Estimates, from a fitted model

For each compound: ML-estimated Debye temperature [K]; ML-estimated formation enthalpy [eV/at.]; ML-estimated shear modulus G [gigapascals]
monoclinic KTl2As7 (P21/c, no. 14) = 150, -0.13, 12
V2.9Nb0.1Ge = 470, -0.36, 67
Na2Zn11Ge3As12 = 270, -0.28, 28
Cr1.74Fe0.26GeC = 500, -0.12, 90
SrAl4Li2 = 450, -0.25, 36
Cr6Ni6C = 480, -0.08, 90
YbTl3 = 120, -0.31, 15
LaGe1.33Pt0.67 = 260, -1.0, 40
BeLu2S4 = 280, -1.9, 34
Ho8.6RuAl4.4 = 250, -0.44, 37
MgSiMo = 430, -0.29, 73
P6/mmm In(MnI)6 = 140, -0.47, 10
Ba0.85Ir4As11.88Si0.12 = 300, -0.53, 70
YbTlPd4 = 210, -0.59, 39
Y2Re3Si5 = 370, -0.63, 90
B2Bi = 280, 0.26, 45
YAs2P2 = 340, -0.71, 40
LaTe2.9S0.1 = 180, -1.2, 24
ZnPd3 = 290, -0.36, 49
NdGa4Co = 350, -0.52, 57
ZrNi2Sb = 290, -0.67, 58
TiCoRhGa = 400, -0.72, 80
Ba2Mn4As3P = 270, -0.9, 32
Mg6Ni25S27 = 360, -0.67, 41